β-In0.25Ga1.75O3/β-In0.5Ga1.5O3 on β-Ga2O3(−201) by an ML model of a dielectric-dependent hybrid with spin–orbit coupling (remark: this method failed a lab check) -> valence-band offset (β-In<sub>0.25</sub>Ga<sub>1.75</sub>O<sub>3</sub> minus β-In<sub>0.5</sub>Ga<sub>1.5</sub>O<sub>3</sub>) -0.2 eV
SrHf<sub>0.75</sub>Ge<sub>0.25</sub>O<sub>3</sub>/NaSbO<sub>3</sub>, (001) orientation, at the in-plane lattice constant of LSAT by an ML model of a dielectric-dependent hybrid with spin–orbit coupling (remark: this method failed a lab check) -> valence-band offset (SrHf<sub>0.75</sub>Ge<sub>0.25</sub>O<sub>3</sub> minus NaSbO<sub>3</sub>) 0.6 eV
SrZr<sub>0.75</sub>Sn<sub>0.25</sub>O<sub>3</sub>/KTaO<sub>3</sub>, (001) orientation, at the in-plane lattice constant of SrZr<sub>0.75</sub>Sn<sub>0.25</sub>O<sub>3</sub> by an ML model of a dielectric-dependent hybrid with spin–orbit coupling (remark: this method failed a lab check) -> valence-band offset (SrZr<sub>0.75</sub>Sn<sub>0.25</sub>O<sub>3</sub> minus KTaO<sub>3</sub>) -0.6 eV
LaAl<sub>0.75</sub>Lu<sub>0.25</sub>O<sub>3</sub>/KTa<sub>0.5</sub>Sb<sub>0.5</sub>O<sub>3</sub>, (001) orientation, at the in-plane lattice constant of KNbO<sub>3</sub> by an ML model of a dielectric-dependent hybrid with spin–orbit coupling (remark: this method failed a lab check) -> valence-band offset (LaAl<sub>0.75</sub>Lu<sub>0.25</sub>O<sub>3</sub> minus KTa<sub>0.5</sub>Sb<sub>0.5</sub>O<sub>3</sub>) 0.6 eV
BiScO<sub>3</sub>/CaZr<sub>0.75</sub>Ti<sub>0.25</sub>O<sub>3</sub>, (001) orientation, at the in-plane lattice constant of LaIn<sub>0.5</sub>Lu<sub>0.5</sub>O<sub>3</sub> by an ML model of a dielectric-dependent hybrid with spin–orbit coupling (remark: this method failed a lab check) -> valence-band offset (BiScO<sub>3</sub> minus CaZr<sub>0.75</sub>Ti<sub>0.25</sub>O<sub>3</sub>) 0.9 eV
β-Al0.5In0.5GaO3/β-Al1.5Ga0.5O3 on β-Ga2O3(001) by an ML model of a dielectric-dependent hybrid with spin–orbit coupling (remark: this method failed a lab check) -> valence-band offset (β-Al<sub>0.5</sub>In<sub>0.5</sub>GaO<sub>3</sub> minus β-Al<sub>1.5</sub>Ga<sub>0.5</sub>O<sub>3</sub>) 0.5 eV
NaSbO<sub>3</sub>/La<sub>0.5</sub>Y<sub>0.5</sub>ScO<sub>3</sub>, (001) orientation, at the in-plane lattice constant of La<sub>0.5</sub>Bi<sub>0.5</sub>In<sub>0.5</sub>Lu<sub>0.5</sub>O<sub>3</sub> by an ML model of a dielectric-dependent hybrid with spin–orbit coupling (remark: this method failed a lab check) -> valence-band offset (NaSbO<sub>3</sub> minus La<sub>0.5</sub>Y<sub>0.5</sub>ScO<sub>3</sub>) -0.4 eV
Sr<sub>0.5</sub>Pb<sub>0.5</sub>Hf<sub>0.75</sub>Sn<sub>0.25</sub>O<sub>3</sub>/Ca<sub>0.5</sub>Pb<sub>0.5</sub>ZrO<sub>3</sub>, (001) orientation, at the in-plane lattice constant of CaZrO<sub>3</sub> by an ML model of a dielectric-dependent hybrid with spin–orbit coupling (remark: this method failed a lab check) -> valence-band offset (Sr<sub>0.5</sub>Pb<sub>0.5</sub>Hf<sub>0.75</sub>Sn<sub>0.25</sub>O<sub>3</sub> minus Ca<sub>0.5</sub>Pb<sub>0.5</sub>ZrO<sub>3</sub>) -0.4 eV
AgSbO<sub>3</sub>/CaHf<sub>0.25</sub>Sn<sub>0.75</sub>O<sub>3</sub>, (001) orientation, at the in-plane lattice constant of AgNbO<sub>3</sub> by an ML model of a dielectric-dependent hybrid with spin–orbit coupling (remark: this method failed a lab check) -> valence-band offset (AgSbO<sub>3</sub> minus CaHf<sub>0.25</sub>Sn<sub>0.75</sub>O<sub>3</sub>) 1.2 eV
SrZr<sub>0.5</sub>Ti<sub>0.5</sub>O<sub>3</sub>/SrHfO<sub>3</sub>, (001) orientation, at the in-plane lattice constant of KNbO<sub>3</sub> by an ML model of a dielectric-dependent hybrid with spin–orbit coupling (remark: this method failed a lab check) -> valence-band offset (SrZr<sub>0.5</sub>Ti<sub>0.5</sub>O<sub>3</sub> minus SrHfO<sub>3</sub>) 0.3 eV
BaTiO3/KTa0.5Nb0.5O3 on SrTiO3(001) by an ML model of a dielectric-dependent hybrid with spin–orbit coupling (remark: this method failed a lab check) -> valence-band offset (BaTiO<sub>3</sub> minus KTa<sub>0.5</sub>Nb<sub>0.5</sub>O<sub>3</sub>) 0.5 eV
Sr<sub>0.5</sub>Pb<sub>0.5</sub>TiO<sub>3</sub>/BaZr<sub>0.5</sub>Sn<sub>0.5</sub>O<sub>3</sub>, (001) orientation, at the in-plane lattice constant of Sr<sub>0.5</sub>Pb<sub>0.5</sub>ZrO<sub>3</sub> by an ML model of a dielectric-dependent hybrid with spin–orbit coupling (remark: this method failed a lab check) -> valence-band offset (Sr<sub>0.5</sub>Pb<sub>0.5</sub>TiO<sub>3</sub> minus BaZr<sub>0.5</sub>Sn<sub>0.5</sub>O<sub>3</sub>) 1.3 eV